Estimated by a model fitted to DFT

surrogate r2SCAN+rVV10 gives CsPbF3(110) covered by BiInO3(010) an interface separation energy of 0.78 J m⁻². surrogate r2SCAN+rVV10 gives In(110) covered by Cu(110) an interface separation energy of 2.21 J m⁻². surrogate r2SCAN+rVV10 predicts that ZnGeAs2(110) covered by YNiSb(110) has an interface separation energy of 1.57 J m⁻². surrogate r2SCAN+rVV10 predicts that Pm-3m AuZn(110) on Pna21 MgGeN2(010) (remark: this method failed a lab check: work of separation) has an interface separation energy of 1.81 J m⁻². surrogate r2SCAN+rVV10 gives ScPO4(110) covered by Mg(10-10) (remark: this method failed a lab check: work of separation) an interface separation energy of 0.63 J m⁻². surrogate r2SCAN+rVV10 gives CuBr(110) covered by Pt3Si(10-1) (remark: this method failed a lab check: work of separation) an interface separation energy of 1.06 J m⁻². surrogate r2SCAN+rVV10 gives KBiS2(10-14) covered by TbNiSb(110) an interface separation energy of 1.07 J m⁻². surrogate r2SCAN+rVV10 gives cubic ZnS(111)B covered by Bi4Se3(0001) (remark: this method failed a lab check: work of separation) an interface separation energy of 0.47 J m⁻². surrogate r2SCAN+rVV10 gives monoclinic Al2O3(100) covered by CeO2(110) an interface separation energy of 1.13 J m⁻². surrogate r2SCAN+rVV10 predicts that BaI2(100) covered by NdZn(100) (remark: this method failed a lab check: work of separation) has an interface separation energy of 0.73 J m⁻². surrogate r2SCAN+rVV10 gives Ce(111) on TiAl-ended Ti3AlC(001) (antiperovskite structure) (remark: this method has passed no lab check, and failed one on pairs that react) a work of interfacial separation per unit area of 2.56 J m⁻². surrogate r2SCAN+rVV10 gives CeO2(111) covered by LaMg3(111) (remark: this method failed a lab check: work of separation) an interface separation energy of 2.06 J m⁻². surrogate r2SCAN+rVV10 predicts that Pnma NiSi(001) on P213 PdGa(110) has an interface separation energy of 3.21 J m⁻². surrogate r2SCAN+rVV10 gives BaSiO3(001) covered by SrPd2(111) (remark: this method failed a lab check: work of separation) an interface separation energy of 0.87 J m⁻². surrogate r2SCAN+rVV10 gives R-3m RbLaO2(0001) on P63mc ZnS(10-10) an interface separation energy of 0.26 J m⁻². surrogate r2SCAN+rVV10 predicts that R32 Ni3Se2(01-12) on P63/mmc AgAlO2(10-10) (remark: this method failed a lab check: work of separation) has an interface separation energy of 0.4 J m⁻². surrogate r2SCAN+rVV10 gives Mo3Te4(10-11) covered by Nb3S4(10-10) an interface separation energy of 1.2 J m⁻². surrogate r2SCAN+rVV10 gives Zr2InN(0001) covered by Ti3AlC(100) an interface separation energy of 4.01 J m⁻². surrogate r2SCAN+rVV10 predicts that InTe(100) covered by Cr2AlC(10-10) has an interface separation energy of 1.15 J m⁻². surrogate r2SCAN+rVV10 gives Bi2MgO6(110) covered by Co2FeAl(110) (remark: this method failed a lab check: work of separation) an interface separation energy of 4.94 J m⁻². surrogate r2SCAN+rVV10 gives the Pd(111)–Ti2N(110) (anti-rutile structure) interface (remark: this method has passed no lab check, and failed one on pairs that react) a work of interfacial separation per unit area of 4.33 J m⁻². surrogate r2SCAN+rVV10 predicts that SrP(10-10) covered by TaN(10-11) (P-6m2) (remark: this method failed a lab check: work of separation) has an interface separation energy of 2.52 J m⁻². surrogate r2SCAN+rVV10 predicts that CaPtF6(01-12) covered by InP(110) has an interface separation energy of 0.7 J m⁻². surrogate r2SCAN+rVV10 predicts that PbS(100) covered by Ti2N(110) (remark: this method failed a lab check: work of separation) has an interface separation energy of 3.49 J m⁻².